Output of a DFT surrogate (not simulated directly):

Y3Zr16Al18Cu2Rh9 (P4/mmm) by ML-DFT-r2SCAN → ρλ figure of merit along the worst transport axis 93 ×10⁻¹⁶ Ω m²
Y8P3Te4Se (R-3m) by ML-r²SCAN+rVV10 → reflectivity (550 nm) 24.7 %
ZnNiAu (C2/m) by ML-DFT-r2SCAN → absorptive part of the interband relative permittivity at 0.5 eV 58
Ag5CrF8 (P21/c) by ML-DFT-r2SCAN → cell volume per atom 14.1 Å³/atom